# Approximate values from a learned model for materials that may not exist (not first-principles results)

Task: estimate the ML-r2SCAN, quasi-harmonic to first order result for La2ScFeC3 (space group P3).
Answer: mean linear thermal expansion coefficient at 300 K from r2SCAN 8 ×10⁻⁶ K⁻¹

Q: What does an ML model of a dielectric-dependent hybrid+SOC give for the interface of LaGaO₃ with NaTaO₃, pseudomorphic on AgSbO₃(001) (remark: this method failed a lab check)?
A: The ΔE_v (LaGaO₃ relative to NaTaO₃) is 0.2 eV.

Q: What does ML-r2SCAN+rVV10 with HSE06 band edges give for the P4₂/mbc PdSe(100)/I-42d CuAlSe₂(101) interface?
A: The ΔE_v (PdSe relative to CuAlSe₂) is 0.1 eV.

Task: estimate the ML-r2SCAN meta-GGA result for BaMg3Al4 (space group P4/mmm).
Answer: estimated electronic band gap 0.0 eV